Estimated by a model fitted to DFT

ThN (100)/β-Co (111) interface; ML-r2SCAN+rVV10; work of separation per unit area: 2.9 J/m^2
IrF3 (10-11)/SrSe (100) interface; ML-r2SCAN+rVV10; work of separation per unit area: 1.5 J/m^2
Pnma Bi2S3(100) on Fm-3m Rb2S(110); ML-r2SCAN+rVV10; work of separation per unit area: 0.5 J/m^2
Sr3V2O8 (0001)/MoSe2 (0001) interface; ML-r2SCAN+rVV10; work of separation per unit area: 0.4 J/m^2
TiGa3 (112)/Nb5Si3 (100) interface; ML-r2SCAN+rVV10; work of separation per unit area: 3.9 J/m^2
InP (100)/Ba3TiS5 (001) interface; ML-r2SCAN+rVV10; work of separation per unit area: 1 J/m^2
Sc2C (0001)/LaPt2 (111) interface; ML-r2SCAN+rVV10; work of separation per unit area: 2.7 J/m^2
TiGa3 (101)/BeSiN2 (010) interface; ML-r2SCAN+rVV10 (remark: this method failed a lab check: work of separation); work of separation per unit area: 1.8 J/m^2